Estimates, from a fitted model

ML-estimated band gap energy [electron volts]:
PbIn1.5Hg4.5Te10 | 0.68
EuMnMo3O8 | 0.9
trigonal Ba3O2Se [P-3m1, #164] | 3.3
AsMgO5V | 2.2
Li1.62Cu0.38ZnSnS4 | 2.1
Cs2Sb2SnTe6 | 0.56
Cr4S9Zn3 | 1.7
PdS4Sn | 1.3
NaFe0.15In2.85Se5 | 2.0
Sr0.6Ba0.4CO3 | 6.4
Cd0.96Hg0.04Te | 1.3
EuCu2.2Ni0.8Al4O12 | 1.8
MgCu2Si0.94Ge0.06S4 | 3.1
CaFS | 2.9
RbErZnSe3 | 2.5
Br2Cs2IrS2 | 1.6
Zn0.2Mn0.8Ga2Se4 | 2.5
Te0.96S0.04O2 | 3.6
AgLaSe2 | 1.7
Cu0.02Sn0.98S2 | 2.1
CuLa2O6P | 2.5
NaScSe1.2S0.8 | 2.6
Y0.8CrIn0.2O4 | 1.5
F9Rb3Sb2 | 5.1
Co2.65In0.35O4 | 1.4
Li2Se4SiZn | 3.1
Al0.13Ga0.87CuTe2 | 1.4
CBr1.9Cl0.1 | 3.7
AsBaTe3 | 0.8
AgSnAsS4 | 1.8
Hg0.89Cd0.11Te | 0.15
Ca2KO10P3 | 7.3